{"formula": "F₆LiSrV", "sg": "P-31c", "xc": "ML-DFT (r2SCAN)", "modulus of rigidity (G) [GPa]": 25.0}